Predictions of a model fitted to DFT for materials that may not exist

[ML-r2SCAN+rVV10 with HSE06 band edges] Fm-3m CoSi2(110) on Pa-3 RuTe2(110) (remark: this method failed a lab check): p-type Schottky barrier height = 1.0 eV
[ML-r2SCAN+rVV10 with HSE06 band edges] BaMg2As2(0001) contacted by TbHg(110) (remark: this method failed a lab check; 4f levels left out): p-type Schottky barrier height = 1.3 eV
[ML-r2SCAN+rVV10 with HSE06 band edges] RuIn3(001) contacted by Rh(110) (remark: this method failed a lab check): p-type Schottky barrier height = 0.2 eV
[ML-r2SCAN+rVV10 with HSE06 band edges] tetragonal BaTiO3(100) contacted by ThTe(111) (remark: this method failed a lab check): p-type Schottky barrier height = 3.2 eV
[ML-r2SCAN+rVV10 with HSE06 band edges] GaS(0001) contacted by CaAg(001) (remark: this method failed a lab check): p-type Schottky barrier height = 1.9 eV
[ML-r2SCAN+rVV10 with HSE06 band edges] ZnF2(100) contacted by Ta(100) (remark: this method failed a lab check): p-type Schottky barrier height = 5.2 eV
[ML-r2SCAN+rVV10 with HSE06 band edges] In4Se3(010) contacted by Pt(100) (remark: this method failed a lab check): p-type Schottky barrier height = 0.4 eV
[ML-r2SCAN+rVV10 with HSE06 band edges] Fm-3m HfC(100) on Fm-3m Li3Sb(111) (remark: this method failed a lab check): p-type Schottky barrier height = -0.1 eV
[ML-r2SCAN+rVV10 with HSE06 band edges] SiC2N4(100) contacted by RuO2(110) (remark: this method failed a lab check): p-type Schottky barrier height = 1.7 eV
[ML-r2SCAN+rVV10 with HSE06 band edges] InP(100) contacted by RhSi(100) (remark: this method failed a lab check): p-type Schottky barrier height = 0.8 eV
[ML-r2SCAN+rVV10 with HSE06 band edges] rhombohedral Al2O3(01-12) contacted by NbRu(101), lattice match 2 (remark: this method failed a lab check): p-type Schottky barrier height = 4.6 eV
[ML-r2SCAN+rVV10 with HSE06 band edges] MgCN2(01-12) contacted by LiZn(111) (remark: this method failed a lab check): p-type Schottky barrier height = 3.6 eV
[ML-r2SCAN+rVV10 with HSE06 band edges] MnS(100) contacted by NdSb(100) (remark: this method failed a lab check; 4f levels left out): p-type Schottky barrier height = 1.3 eV
[ML-r2SCAN+rVV10 with HSE06 band edges] AlNbO4(20-1) contacted by Cu(100), lattice match 3 (remark: this method failed a lab check): p-type Schottky barrier height = 4.0 eV
[ML-r2SCAN+rVV10 with HSE06 band edges] CuGaO2(01-12) contacted by In(001) (remark: this method failed a lab check): p-type Schottky barrier height = 1.8 eV
[ML-r2SCAN+rVV10 with HSE06 band edges] AlSb(100) contacted by Dy(0001) (remark: this method failed a lab check; 4f levels left out): p-type Schottky barrier height = 0.7 eV
[ML-r2SCAN+rVV10 with HSE06 band edges] BAs(110) contacted by LaH2(111), lattice match 3 (remark: this method failed a lab check): p-type Schottky barrier height = 0.5 eV
[ML-r2SCAN+rVV10 with HSE06 band edges] Fm-3m PtSn2(111) on Pmc21 InGaN2(100) [wurtzite (11-20)] (remark: this method failed a lab check): p-type Schottky barrier height = 1.5 eV
[ML-r2SCAN+rVV10 with HSE06 band edges] Fm-3m Ag(111) on C2/m Ca3V2O8(201) (remark: this method failed a lab check): p-type Schottky barrier height = 4.0 eV
[ML-r2SCAN+rVV10 with HSE06 band edges] orthorhombic perovskite BaTiO3(100) contacted by ZrRh3(100) (remark: this method failed a lab check): p-type Schottky barrier height = 3.2 eV
[ML-r2SCAN+rVV10 with HSE06 band edges] YNiSb(110) contacted by Pt(111), lattice match 2 (remark: this method failed a lab check): p-type Schottky barrier height = 0.2 eV
[ML-r2SCAN+rVV10 with HSE06 band edges] Na3OCl(100) contacted by Al(110) (remark: this method failed a lab check): p-type Schottky barrier height = 3.5 eV
[ML-r2SCAN+rVV10 with HSE06 band edges] TlBr(110) contacted by Ni3B(001) (remark: this method failed a lab check): p-type Schottky barrier height = 1.7 eV
[ML-r2SCAN+rVV10 with HSE06 band edges] Cu2CdSiS4(010) contacted by Pt(111) (remark: this method failed a lab check): p-type Schottky barrier height = 1.0 eV